Output of a DFT surrogate for known or invented materials (not simulated directly)

Formula & Space group & Theory & Predicted band gap [eV] \\
\hline
Sr4Y4Hf5O20 & P-1 & an ML model of an optimally tuned hybrid with spin-orbit coupling & 6.65 \\